ML estimates for known or invented materials (not simulated directly).

Ca4NdFeSiO10 in P21/c | ML-r²SCAN | bulk modulus: 129 GPa
RhZnSi in R-3m, rhombohedral | ML-r²SCAN+rVV10 | bulk modulus: 159 GPa
La15Mn2Ge15Pt12Rh8 in P4/nmm | ML-r²SCAN | bulk modulus: 112 GPa
Ba3TiO4(O2) in R3c, rhombohedral | ML-r²SCAN | bulk modulus: 63 GPa
PrCr2Al20 in Fd-3m, cubic | ML-r²SCAN | bulk modulus: 93 GPa
V2TcFe in Fm-3m, cubic | ML-r²SCAN | bulk modulus: 179 GPa
Rb2C2 (dirubidium acetylide) in P-62m, hexagonal | ML-r²SCAN+rVV10 | bulk modulus: 20.5 GPa
Sr2Zn29InNi6 in R-3m, rhombohedral | ML-r²SCAN+rVV10 | bulk modulus: 99 GPa